Surrogate-model predictions

With ML-estimated r2SCAN+rVV10, we obtain for Ta₃B₂(111) (P4/mbm)/LaZn₅(10-10) (P6/mmm) a work of separation of 3.8 J/m². Calculations on Zr₃O(11-23) (R-3c)/Pm(0001) (P6₃/mmc) with ML-estimated r2SCAN+rVV10 yield a work of separation of 2.7 J/m². Calculations on Fm-3m CoSi2(110) on P63/mmc Tb(10-10) with ML-estimated r2SCAN+rVV10 yield a work of separation of 3.5 J/m². Calculations on ThN(111) (Fm-3m)/BP(111)B (F-43m) with ML-estimated r2SCAN+rVV10 (remark: this method failed a lab check: work of separation) yield a work of separation of 3 J/m². With ML-estimated r2SCAN+rVV10, we obtain for P4/mmm FePt(100) on P63/mmc MnAs(10-10) a work of separation of 3.1 J/m². With ML-estimated r2SCAN+rVV10, we obtain for NaScO₂(10-14) (R-3m)/MgSe₂(110) (Pa-3) a work of separation of 0.7 J/m². With ML-estimated r2SCAN+rVV10, we obtain for Nb₄N₅(100) (I4/m)/NdTe(100) (Fm-3m) a work of separation of 1.9 J/m². With ML-estimated r2SCAN+rVV10, we obtain for Rb₃AuO(100) (Pm-3m)/SrSb₂O₆(10-12) (P-31m) a work of separation of 1.2 J/m². With ML-estimated r2SCAN+rVV10, we obtain for LaGa₂(0001) (P6/mmm)/ZnS(100) (F-43m) (remark: this method failed a lab check: work of separation) a work of separation of 1.9 J/m². With ML-estimated r2SCAN+rVV10, we obtain for P63/mmc AuSn(10-10) on Pm-3m LaMg(100) a work of separation of 2.5 J/m². With ML-estimated r2SCAN+rVV10, we obtain for Rh₂P(111) (Fm-3m)/SrTe(100) (Fm-3m) (remark: this method failed a lab check: work of separation) a work of separation of 1.1 J/m². With ML-estimated r2SCAN+rVV10, we obtain for Pm-3m YAg(100) on Pm-3m CuAu3(100) a work of separation of 3.7 J/m². Calculations on TaSe₃(10-2) (P2₁/m)/AuZn(100) (Pm-3m) with ML-estimated r2SCAN+rVV10 yield a work of separation of 1.3 J/m². With ML-estimated r2SCAN+rVV10, we obtain for the LaScO₃(010)/Pt₃Sn(111) interface (remark: this method failed a lab check: a work of adhesion's change between two substrates) a work of separation of 1.5 J/m². With ML-estimated r2SCAN+rVV10, we obtain for NiSi(001) (Pnma)/InSe(0001) (R3m) (remark: this method failed a lab check: work of separation) a work of separation of 0.5 J/m². With ML-estimated r2SCAN+rVV10, we obtain for Pm-3m SrTl(110) on F-43m GaP(110) (remark: this method failed a lab check: work of separation) a work of separation of 1.4 J/m². Calculations on the baddeleyite-type ZrO₂(001)/Al(111) interface with ML-estimated r2SCAN+rVV10 (remark: this method failed a lab check: a work of adhesion's change between two substrates) yield a work of separation of 1.3 J/m². With ML-estimated r2SCAN+rVV10, we obtain for P63/mmc La(0001) on I4/mmm Gd2BiO2(001) a work of separation of 2.5 J/m². With ML-estimated r2SCAN+rVV10, we obtain for SnS₂(0001) (P-3m1)/CsICl₂(01-12) (R-3m) a work of separation of 0.1 J/m². With ML-estimated r2SCAN+rVV10, we obtain for the LaPO₄(010)/Ce(111) interface (remark: this method failed a lab check: a work of adhesion's change between two substrates) a work of separation of 1 J/m². Calculations on the NiGe(210)/Ag(001) interface with ML-estimated r2SCAN+rVV10 (remark: this method has passed no lab check, and failed one on pairs that react) yield a work of separation of 1.9 J/m². Calculations on BeS(100) (F-43m)/Si₂CN₄(100) (Aea2) with ML-estimated r2SCAN+rVV10 yield a work of separation of 1.6 J/m². With ML-estimated r2SCAN+rVV10, we obtain for SrN₆(001) (Fddd)/ZrS₂(0001) (P-3m1) a work of separation of 0.2 J/m². Calculations on Pnnm CuSe2(101) on Fm-3m Ir2P(100) with ML-estimated r2SCAN+rVV10 yield a work of separation of 3 J/m². With ML-estimated r2SCAN+rVV10, we obtain for Fm-3m LaN(100) on P-3m1 MgO2H2(0001) a work of separation of 0.9 J/m². With ML-estimated r2SCAN+rVV10, we obtain for W(110) (Im-3m)/La₂Pd₂O₅(100) (P4₂/m) (remark: this method failed a lab check: work of separation) a work of separation of 1.6 J/m². With ML-estimated r2SCAN+rVV10, we obtain for CuAl(001) (C2/m)/Cs₂O(0001) (R-3m) (remark: this method failed a lab check: work of separation) a work of separation of 0.5 J/m². With ML-estimated r2SCAN+rVV10, we obtain for TiSi₂(111) (Fddd)/Hf₅Al₃N(10-10) (P6₃/mcm) a work of separation of 3.2 J/m². With ML-estimated r2SCAN+rVV10, we obtain for Pm-3n V3Sn(100) on Pnma Pt2Ge3(201) a work of separation of 3.2 J/m². With ML-estimated r2SCAN+rVV10, we obtain for NbRu(101) (P4/mmm)/Mn₂Au(103) (I4/mmm) a work of separation of 3.6 J/m². With ML-estimated r2SCAN+rVV10, we obtain for the IrO₂(101)/Ta(110) interface (remark: this method has passed no lab check, and failed one on pairs that react) a work of separation of 5.6 J/m². With ML-estimated r2SCAN+rVV10, we obtain for the CoSi(001)/Re(0001) interface (remark: this method has passed no lab check, and failed one on pairs that react) a work of separation of 4.3 J/m².